Values estimated by a neural network for materials that may not exist (not first-principles results)

* non-crystalline Mg34La27As39: ML-r2SCAN meta-GGA (remark: a learned potential made the glass) total dielectric constant (electronic + ionic) 20
* MnNiSc6 in Pnma, #62, Mn/Ni site exchange, charge: 0: ML-r2SCAN meta-GGA total energy change on exchanging the positions of two nearby atoms 0.3 eV
* Hg0.25Cd0.75S0.8125Se0.1875–Cd0.9375Mg0.0625S0.0625Se0.9375 heterointerface on a (001) InP substrate: ML-HSE06 with spin–orbit coupling (remark: this method failed a lab check) CBO (second layer − the first layer) 0.3 eV
* ClHg2Tl in Cmcm, #63: ML-HSE06 with spin-orbit coupling predicted VBM–CBM gap 0.0 eV
* Ga3Ge2Ni5 in Cmcm, #63: ML-r2SCAN meta-GGA G 72 GPa
* Ge24Si13Sb17S46 glass: ML-r2SCAN+D3 (remark: a learned potential made the glass) formation energy E_f -0.3 eV atom⁻¹
* Sn2ClF3 in Cmcm, (172) surface, from the bulk band edges: ML-r2SCAN meta-GGA VBM depth below vacuum 6.1 eV
* CuMnP2O7 in P4: ML-HSE06 hybrid DFT ion-clamped dielectric constant 3.2
* MgO6Si2Zn in P21/c, #14, (102) surface plane: ML-r2SCAN meta-GGA surface energy σ 1.1 J/m^2
* YNi2RuB in P4/mmm, (001) surface: ML-r2SCAN meta-GGA surface energy σ 2.2 J/m^2
* Al3Li6NbRe4Sc3 in R3m, #160: ML-r2SCAN meta-GGA incompressibility 94 GPa
* Hf2GeC in P63/mmc: ML-r2SCAN meta-GGA plasma frequency ω_p 5.2 eV
* CuGeSe7Y3 in P63, #173, Mg incorporated on the Y sublattice, in the growth limit that most favours this defect: ML-r2SCAN with HSE06 band edges (remark: further charges may be stable) formation energy with the Fermi level at midgap 0.8 eV
* SiO2 (101) [P41212]/BaSnO3 (100) [Pm-3m]: ML-r2SCAN+rVV10 (remark: this method failed a lab check) work of separation 2.1 J/m^2
* ZnGa2O4 (110) [Fd-3m] on top of CaO (100) [Fm-3m]: ML-r2SCAN+rVV10 with HSE06 band edges VBO (film − the substrate) -1.5 eV
* a-ZrO2/Ti3Si interface: ML-r2SCAN meta-GGA (remark: a learned potential made the glass) rigid work of separation 3.9 J/m^2